Surrogate-model predictions

| Crystal | Theory | Work of separation [J/m²] |
|---|---|---|
| K(111) (Im-3m) deposited on Nb3Au(111) (Pm-3n) | surrogate r²SCAN+rVV10 | 1.2 |